Estimates, from a fitted model

# ML-estimated formation enthalpy [eV/atom]; ML-estimated bulk modulus [GPa]; ML-estimated melting temperature [kelvin]; ML-estimated Debye temperature Θ_D [K]
titanium orthosilicate | -3.20 170 1700 730
Sn4Au3 | -0.15 76 680 160
Cs3LaF6 | -3.49 26 1200 170
Rb2Cr2Se7 | -0.76 19 910 160
Sr6Sc6Mo2O19 | -3.38 150 2200 520
SiAu | -0.05 110 960 230
TbFeGe2O7 | -2.37 130 1600 460
ZrH1.71Sb0.25 | -0.63 110 1500 410
Ge5B4 | 0.05 120 1100 520
K(CuTe)2 | -0.49 34 1000 180
In9Pd13 | -0.60 130 1300 240
Gd2OCl3 (Pbcn) | -2.93 52 1400 240
K3SeH | -0.92 19 900 240
BaSbH7 (P-1) | -0.12 18 580 230
K2Mg3F8 | -3.65 62 1300 490
iridium(III) iodide | -0.22 23 830 130